Estimates, from a fitted model

# ML-estimated φ [eV]; ML-estimated melting point [K]; ML-estimated Debye temperature Θ_D [kelvins]
ZrGe (zirconium monogermanide) | 3.9, 2258, 416
BaNORh | 2.9, 1624, 300
I6Pb5Se2 | 4.7, 793, 117
CsSnPS4 | 4.5, 869, 172
C3FeH9I3Ru | 4.5, 553, 187
BCuNS | 5.1, 1083, 404
CaO2 (calcium peroxide) (I4/mmm, #139) | 4.3, 1629, 545
LuSc2 | 3.3, 1695, 248
RbSnBr3 (rubidium tin bromide) | 4.6, 603, 135
V2S5 (divanadium pentasulfide) | 5.2, 1072, 326
Ta0.97Zr0.03C (Fm-3m, #225) | 4.0, 4063, 595
Ti0.8Fe0.2O2 (P42/mnm) | 5.7, 1817, 691
Zn0.32Co0.68O | 5.2, 1732, 478
BaEr4.5Nd1.5 (Pm-3m, #221) | 2.7, 1283, 148
Br6K3La | 3.8, 895, 146
Sr0.05Ba0.95AgSeF | 4.6, 1375, 227
Ga3CdAs5Te3 | 5.0, 1061, 228
La0.85Ho0.15B6.09 | 2.9, 2937, 716
CoO4Ta | 5.9, 2003, 496
PPd6Yb | 4.6, 1631, 257
Au0.7Sn0.3 | 4.7, 808, 149
Zr0.8Hf0.2B0.91 | 3.5, 2532, 535
CeFe4.688Mn1.172 | 3.5, 1395, 323
SiTa2Te4 | 4.4, 1477, 189